Machine-learning estimates, not calculations

compound, method, remark, result
lithium metasilicate-type Li₂SiO₃ (100)/Al (111) interface, estimated r2SCAN+rVV10, this method failed a lab check: a work of adhesion's change between two substrates, ideal work of separation (W_sep) 0.47 J m⁻²
I4₁/amd Sn (110)/Fm3̄m TaC (100) junction, estimated r2SCAN+rVV10, -, separation work 1.13 J m⁻²
I4̄ Cu₂ZnSnS₄ (100)/P6₃mc ZnO (112̄0) junction, estimated r2SCAN+rVV10, -, separation work 1 J m⁻²
Pbcn Mo₂C (101)/P2₁/m TaSe₃ (101̄) junction, estimated r2SCAN+rVV10, -, separation work 1.74 J m⁻²
Pm3̄m ScRh₃ (110)/Pnma Ni₂Ge (100) junction, estimated r2SCAN+rVV10, -, separation work 4.16 J m⁻²
I4/mmm In (110)/R3̄ Mo₃Te₄ (101̄1) junction, estimated r2SCAN+rVV10, -, separation work 0.93 J m⁻²
K-terminated cubic perovskite-type KMgF₃ (001)/La (111) interface, estimated r2SCAN+rVV10, this method failed a lab check: a work of adhesion's change between two substrates, ideal work of separation (W_sep) 0.52 J m⁻²
Fm3̄m DyH₂ (111)/Fm3̄m Au (110) junction, estimated r2SCAN+rVV10, -, separation work 2.46 J m⁻²
Be(0001) on In2O3(11−20) (corundum structure), estimated r2SCAN+rVV10, this method failed a lab check: a work of adhesion's change between two substrates, ideal work of separation (W_sep) 2.17 J m⁻²
P42/mnm MgF2(110) on I-42d AgAlSe2(101), estimated r2SCAN+rVV10, -, separation work 0.73 J m⁻²
I4/mmm ZrH₂ (101)/Fm3̄m HoTe (100) junction, estimated r2SCAN+rVV10, -, separation work 1.23 J m⁻²
Co2Si-type Ni₂Si (100)/Cu₃Au (111) interface, estimated r2SCAN+rVV10, "this method has passed no lab check, and failed one on pairs that react", ideal work of separation (W_sep) 3 J m⁻²
fluorite-type SrF₂ (110)/Na (110) interface, estimated r2SCAN+rVV10, this method failed a lab check: a work of adhesion's change between two substrates, ideal work of separation (W_sep) 0.46 J m⁻²
P3̄m1 SiTe₂ (101̄0)/P6₃/mmc NbSe₂ (0001) junction, estimated r2SCAN+rVV10, -, separation work 0.26 J m⁻²
I41/amd Sn(110) on I4/mmm In(001), estimated r2SCAN+rVV10, -, separation work 1.14 J m⁻²
Fm3̄m Ni (100)/P6₃/mmc InSe (0001) junction, estimated r2SCAN+rVV10, this method failed a lab check: work of separation, separation work 1.34 J m⁻²